Estimates, from a fitted model

ML-estimated volume per atom [Å³ per atom]:
GdCo3Au2: 16.1
BaIn4Te2Br2O10: 18.0
Rb2CdBi2Te5: 37
AlBr3Cl6: 31
TcAg3C2Br2O2: 19.7
BaNd2FeO5: 14.7
Ho2Zr2O7: 13.1
Na2Mo2PSe2F15: 16.1
KSrTbH6N4: 12.2
SrNiAs2: 22
Tl2Ag3S7Bi3: 24
ordered CdI0.5Cl0.5: 30
ZnSbAg: 21
BH4Pd3O2: 9.7
Fe2Ir3H6O12: 8.9
KNb2H5S2O6: 13.5